ML estimates for real and hypothetical materials (not simulated directly).

Formula, Symmetry, System, Functional, Remark, Result
NpOSe, "P4/nmm, tetragonal", -, ML-HSE06 hybrid DFT, -, predicted energy band gap 0.68 eV
Ba₃BN₃, "P4/mmm, tetragonal", temperature: 300, ML-r2SCAN meta-GGA, -, "isotropic average of the lattice thermal conductivity tensor at 300 K without isotopic disorder (phonon Boltzmann equation, r2SCAN meta-GGA) 2.14 W/(m·K)"
copper aluminum diselenide (110) (I4̄2d)/cadmium selenide (100) (F4̄3m), -, -, ML-r2SCAN+rVV10 with HSE06 band edges, -, barrier height for holes going from CuAlSe₂ to CdSe 0.29 eV
Ge₀.₄₅Al₀.₃₆Hf₀.₁₉O₀.₇₂₈N₀.₇₂₈ glass, -, -, ML-r2SCAN with HSE06's shift, a learned potential made the glass; this method failed a lab check, predicted band gap energy by the Tauc method 3.69 eV
CoMnCr₄S₈, "F4̄3m, cubic", -, "ML-r2SCAN+rVV10, without spin-orbit coupling, over all directions", -, electron effective mass 1.78 m_e
Ba₃ZnSnSeS₄, "R3̄m, rhombohedral", -, ML-r2SCAN meta-GGA, -, G-modulus 22.7 GPa
(HfO₂)₀.₅₈(ZrO₂)₀.₃₁(SiO₂)₀.₁₁ glass, -, -, ML-r2SCAN+rVV10, a learned potential made the glass, energy of formation ΔEf -3.62 eV/atom
Pd₂PtGe₃, "Pmmn, orthorhombic", -, ML-r2SCAN meta-GGA, -, predicted energy band gap 0.00 eV